diamond(110)–TiRe interface
functional: ML-r2SCAN with HSE06 band edges
remark: this method failed a lab check
n-type SBH: 4.38 eV